Estimated by a model fitted to DFT

[ML-HSE06] β-Ga2O3, Se_O-V_O complex: binding energy for all-neutral constituents = 0.35 eV
[ML-estimated HSE06] wurtzite GaN [P63mc], Mn on Ga's site next to interstitial Cl: binding energy for Mn_Ga(-1) + Cl_i(0) → Mn_Ga–Cl_i(-1) = 1.02 eV
[ML-estimated HSE06] wurtzite ZnO [P63mc], In_Zn-Nb_Zn pair: binding energy (positive if they attract) (Fermi level at mid-gap) = -1.12 eV
[ML-predicted HSE06] theta-Al2O3 [C2/m], La_Al substitution paired with Mg replacing an Al atom: complex binding energy, La_Al(+2) + Mg_Al(0) → La_Al–Mg_Al(+2) = 0.57 eV
[ML-predicted HSE06] cubic BAs [F-43m], Re occupying one B site paired with Si substituting for As at nearest-neighbour distance: binding energy (positive if they attract) (Fermi level at the valence band's top) = 1.3 eV
[surrogate HSE06] monoclinic HfO2 [P21/c], F substituting for O and the Li interstitial side by side: pair binding energy (F_O(+1) + Li_i(+1) → F_O–Li_i(+2)) = -0.19 eV
[estimated HSE06] cubic Y2O3 [Ia-3], F_i interstitial beside Sc substituting for Y: binding energy (positive if they attract) (between neutral defects) = 0.19 eV
[ML-HSE06] C [Fd-3m], Sn substituting for C next to a Fe interstitial: binding energy (positive if they attract) (Fermi level at the conduction band's bottom) = 1.16 eV
[ML-estimated HSE06] HfZrO4 [Pc], Cd occupying one Hf site adjacent to La on the Hf sublattice, an ordered alloy: binding energy (attraction positive) for Cd_Hf(0) + La_Hf(+1) → Cd_Hf–La_Hf(+1) = 0.88 eV
[surrogate HSE06] CuAu-I ordered InGaAs2, complex of P on the As site and a Te atom occupying an As site, an ordered alloy: binding energy (positive if they attract) (Fermi level at the valence band's top) = 0.01 eV
[surrogate HSE06] m-ZrO2, one W atom in place of a host Zr atom and the Sr-on-Zr substitution side by side: binding energy (positive if they attract) (Sr_Zr(-2) + W_Zr(+2) → Sr_Zr–W_Zr(0)) = 1.13 eV
[estimated HSE06] sphalerite ZnSe, N on Se's site next to Sr on Zn's site: defect-pair binding energy for N_Se(-1) + Sr_Zn(0) → N_Se–Sr_Zn(-1) = 0.43 eV
[ML-HSE06] quartz (SiO2) [P3221], Lu on Si's site next to a vacancy of O: binding energy (Fermi level at mid-gap) = 1.8 eV
[ML-predicted HSE06] litharge-type SnO, Mo_Sn-K_i pair: pair binding energy (Mo_Sn(+1) + K_i(+1) → Mo_Sn–K_i(+2)) = -0.16 eV
[ML-estimated HSE06] diamond cubic Si, platinum replacing a silicon atom beside oxygen substituting for silicon: binding energy (positive if they attract) (O_Si(-1) + Pt_Si(-1) → O_Si–Pt_Si(-2)) = 1.88 eV
[estimated HSE06] periclase (MgO), complex of sulfur at an oxygen site and the oxygen vacancy: association energy for S_O(0) + v_O(0) → S_O–v_O(0) = 0.2 eV